* amorphous Nb89Cu11 oxide: ML-DFT (r2SCAN) (remark: a learned potential made the glass) dielectric constant κ (static) 24.2
* Y3Zr2Sn2Sb(1 1 1) surface (Cmcm, no. 63): ML-DFT (r2SCAN) electron work function 3.52 eV
* Tm2SiO5(1 1 -3) surface (P2_1/c, no. 14): an ML model of the study of adsorption in HSE06 (starting from r2SCAN's structures) HSE06 adsorption energy of CO -0.39 eV
* film of Co(0001) on ThO2(110): ML-r2SCAN+rVV10 with HSE06 band edges Schottky barrier to the conduction band 2.95 eV
* GaN covered by amorphous Hf0.5Mg0.5O1.09N0.27: ML-r2SCAN with hybrid band edges (remark: a learned potential made the glass; this method failed a lab check) CBO (Hf0.5Mg0.5O1.09N0.27 relative to GaN) 1.30 eV
* melt-quenched amorphous La2O3–Al2O3–TiO2 (29.5 mol% La2O3, 25.6 mol% Al2O3, 45 mol% TiO2): ML-DFT (r2SCAN) (remark: a learned potential made the glass) dielectric constant κ (static) 18.9
* PbHf0.25Sn0.75O3/K0.5Na0.5TaO3 heterojunction, pseudomorphic on AgSbO3(001): an ML model of a dielectric-dependent hybrid + SOC (remark: this method failed a lab check) barrier height for holes going from PbHf0.25Sn0.75O3 to K0.5Na0.5TaO3 0.91 eV
* V4GaSiC2 (P-6m2, no. 187): ML-DFT (r2SCAN) predicted E_gap 0.00 eV